Surrogate-model predictions

| Compound | Case | Method | Eb for Fermi level at the valence band maximum (positive = bound) [eV] |
|---|---|---|---|
| 4H-SiC | pair made of a Se-for-C substitution and a B-for-Si substitution | ML-hybrid DFT (HSE06) | 1.92 |